formula & method & remark & conduction band offset ΔEc (positive if lower in K0.5Ag0.5SbO3) [eV] \\
\hline
junction between K0.5Ag0.5SbO3 and KTaO3, strained to Ca0.5Pb0.5Zr0.5Hf0.5O3 (001) & an ML model of a dielectric-dependent hybrid + SOC & this method failed a lab check & 2.0 \\